However they are worded, all statements below give machine-learned estimates of the named method's results, not calculations or measurements. Some random noise has been added.

What does estimated r2SCAN give for the segregation energy (minimum dopant energy over interface sites minus its energy within the semiconductor) of a single H interstitial at the plane of contact between TaV2 and Si(110) (remark: an idealized interface)? about -1.3 eV.
The value we adopt for the estimated r2SCAN relaxed separation work of an interface holding S at 9.0 atoms per nm² between In(101) and B-type pentoxide-type Ta2O5(111) (remark: not checked against measurements) is about 0.0 J/m2.
Result for an overlayer of AgMg(110) on baddeleyite-type ZrO2(111) with 1.2e15 F atoms per square centimetre at the buried interface (remark: not checked against measurements), estimated r2SCAN level, work of adhesion (energy per area to part the interface into relaxed surfaces, leaving the impurity where the energy is lower): about 1.3 J/m².
With the estimated r2SCAN+rVV10 functional, the separation energy per unit area (after relaxation, impurity kept on the side that minimizes the energy) for Ce(111)/rock salt-type ZrC(001) with a sheet density of 1.3e15 O atoms per cm² between film and substrate (remark: this method has passed no lab check, and failed one on pairs that react) works out to 1.3 J/m2.
Going by estimated r2SCAN+rVV10, the relaxed adhesion energy (work per area to split the interface, minimized over which surface keeps the impurity) for the Au(111)/RhSi(001) (FeSi structure) boundary decorated with C at an areal density of 11.9 nm^-2 (remark: this method has passed no lab check, and failed one on pairs that react) should be 0.54 J/m².
In the estimated r2SCAN+rVV10 description of the Sn(100)/wolframite-type ZnWO4(010) junction incorporating 0.40 ML of C (remark: this method failed a lab check: a work of adhesion's change between two substrates), the impurity-modified work of separation is 0.4 J/m².
Q: What is the estimated HSE06 binding energy (neutral pair relative to its separate neutral parts, positive if bound) for the Li-on-Ga substitution and one Al atom in place of a host Ga atom side by side in GaP (F-43m)? A: 0.6 eV.
Entry for a single Mo interstitial at the LaZn4/Si(001) interface (remark: an idealized interface): estimated r2SCAN interface segregation energy (lowest-energy interface site minus semiconductor bulk site) = -2.47 eV.
We consider a pair of adjacent defects in Y2O3 (Ia-3) comprising La substituting for Y and one Nb atom in an interstitial position, for which the estimated HSE06 pair dissociation energy (energy needed to split the neutral pair into isolated neutral defects) is 0.71 eV.
For reference, the estimated HSE06 total binding energy (fully separated minus clustered, neutral charge states throughout) for a complex of one vacancy and one Mg and two As on adjoining lattice sites in germanium is 5.24 eV.
For the Li_i defect placed at the CoSi2-on-Si(110) interface (remark: an idealized interface), the best-site segregation energy (interface minus semiconductor interior) expected from estimated r2SCAN is about -0.46 eV.
The segregation energy (final minus initial energy as the dopant leaves the semiconductor interior for the best interface site) for an interstitial Ta atom where LaZn5 (relaxed from COD 2233312) meets Ge(001) (remark: an idealized interface), according to estimated r2SCAN, is about -2.5 eV.
System: C occupying one In site and the Ni_i defect in adjacent positions in the zinc-blende InP lattice; functional: estimated HSE06; complex binding energy (sum of the two neutral formation energies minus that of the neutral pair): 1.8 eV.
Q: What is the estimated HSE06 pairwise binding energy for the H_S substitutional defect in the first coordination shell of one Zr atom in place of a host W atom in monolayer WS2 (remark: all defects neutral)? A: about 1.4 eV.
We consider interstitial Li and the Co-on-Ti substitution in adjacent positions in the anatase TiO2 lattice, for which the estimated HSE06 neutral-pair binding energy is 3.32 eV.
Property: interface segregation energy; system: the ScPt3/Si(001) interface with N at a site normally held by Si (remark: an idealized interface); estimated r2SCAN value: about -1.49 eV.
